Estimates, from a fitted model

# ML-estimated electron affinity χ [eV]; ML-estimated melting temperature [K]; ML-estimated Debye temperature [K]
BiBr3C5O12Se2, 3.77 650 207